Output of a DFT surrogate for known or invented materials (not simulated directly):

ML-HSE06 + SOC run on CdSSe (18.75% Se)/Zn0.375Cd0.125Mg0.5S, coherently strained to (110)-oriented Hg0.1875Cd0.8125S (remark: this method failed a lab check) finished: valence band offset Ev(CdS0.8125Se0.1875) − Ev(Zn0.375Cd0.125Mg0.5S) = 0.35 eV
ML-HSE06 + SOC run on AlAsSb (18.75% Sb)/GaAsSb (75% Sb), coherently strained to (001)-oriented InAs0.625P0.375 (remark: this method failed a lab check) finished: valence band offset Ev(AlAs0.8125Sb0.1875) − Ev(GaAs0.25Sb0.75) = -0.68 eV
ML-HSE06 + SOC run on indium arsenide/AlGaSb (93.75% Al), coherently strained to (001)-oriented GaSb (remark: this method failed a lab check) finished: valence band offset Ev(InAs) − Ev(Al0.9375Ga0.0625Sb) = -0.23 eV
ML-HSE06 + SOC run on SiGe (53.125% Ge)/Zn0.0625Mg0.9375S0.8125Se0.1875, coherently strained to (001)-oriented ZnSe (remark: this method failed a lab check) finished: valence band offset Ev(Si0.46875Ge0.53125) − Ev(Zn0.0625Mg0.9375S0.8125Se0.1875) = 2.34 eV
ML-HSE06 + SOC run on In0.75Ga0.25As0.8125Sb0.1875/Al0.4375Ga0.5625As on InAs(001) (remark: this method failed a lab check) finished: valence band offset Ev(In0.75Ga0.25As0.8125Sb0.1875) − Ev(Al0.4375Ga0.5625As) = 0.08 eV
ML-HSE06 + SOC run on MgSSe (50% Se)/gallium antimonide, coherently strained to (001)-oriented GaSb (remark: this method failed a lab check) finished: valence band offset Ev(MgS0.5Se0.5) − Ev(GaSb) = -2.31 eV
ML-HSE06 + SOC run on InAsP (68.75% P)/gallium phosphide, coherently strained to (001)-oriented GaAs (remark: this method failed a lab check) finished: valence band offset Ev(InAs0.3125P0.6875) − Ev(GaP) = 0.24 eV
ML-HSE06 + SOC run on gallium antimonide/InAsP (18.75% P), coherently strained to (001)-oriented InP (remark: this method failed a lab check) finished: valence band offset Ev(GaSb) − Ev(InAs0.8125P0.1875) = 0.79 eV
ML-HSE06 + SOC run on In0.1875Ga0.8125As0.5625P0.4375/GeSn (12.5% Sn), coherently strained to (110)-oriented In0.35Ga0.65As (remark: this method failed a lab check) finished: valence band offset Ev(In0.1875Ga0.8125As0.5625P0.4375) − Ev(Ge0.875Sn0.125) = -0.73 eV
ML-HSE06 + SOC run on GaAsSb (43.75% Sb)/In0.5625Al0.4375As0.4375Sb0.5625, coherently strained to (001)-oriented GaSb (remark: this method failed a lab check) finished: valence band offset Ev(GaAs0.5625Sb0.4375) − Ev(In0.5625Al0.4375As0.4375Sb0.5625) = 0.25 eV
ML-HSE06 + SOC run on HgCdS (6.25% Hg)/InGaAs (75% In), coherently strained to (001)-oriented InP (remark: this method failed a lab check) finished: valence band offset Ev(Hg0.0625Cd0.9375S) − Ev(In0.75Ga0.25As) = -1.34 eV
ML-HSE06 + SOC run on AlAs0.0625P0.6875Sb0.25/Ge on Ge(001) (remark: this method failed a lab check) finished: valence band offset Ev(AlAs0.0625P0.6875Sb0.25) − Ev(Ge) = -0.96 eV